Q: What does ML-DFT-r2SCAN give for N$_{11}$P$_{6}$Rb$_{3}$ in P4$_{1}$32?
A: The E$_{form}$ is -0.75 eV per atom.

Q: What does ML-r2SCAN with hybrid band edges give for amorphous La0.7Ta0.3O1.8 on GaSb (remark: a learned potential made the glass; this method failed a lab check)?
A: The conduction-edge offset (La$_{0.7}$Ta$_{0.3}$O$_{1.8}$ relative to GaSb) is 2.32 eV.

Task: estimate the ML-DFT-r2SCAN result for Ag$_{2}$Pd$_{3}$Zn$_{3}$(001) surface in P4mm.
Answer: WF 4.10 eV

Task: estimate the ML-DFT-r2SCAN result for Ge$_{3}$InO$_{14}$ThY$_{3}$(11$\bar{2}$0) surface in R$\bar{3}$m.
Answer: ionization potential 5.64 eV

Q: What does ML-r2SCAN+rVV10 give for MnPd2P2 in P-3m1?
A: The E$_{form}$ is -0.44 eV per atom.

Task: estimate the ML-DFT-r2SCAN result for the a-SiO$_{2}$/a-HfO$_{2}$ interface with NbO_x interlayer (Nb dose 10.9×10¹⁴ cm⁻²) (remark: a learned potential made the glass; this method failed a lab check; the HfO2 is largely crystalline).
Answer: threshold-voltage change (ΔV$_{TH}$) -0.238 V

Q: What does ML-r2SCAN with HSE06 band edges give for a vanadium self-interstitial in BiO$_{4}$V in I4$_{1}$/a (remark: further charges may be stable)?
A: The (0/−1) level relative to the valence band maximum is 2.73 eV.

Q: What does ML-DFT-r2SCAN give for Cd$_{3}$SeTe$_{3}$V in R3m?
A: The ε(0) is 10.4.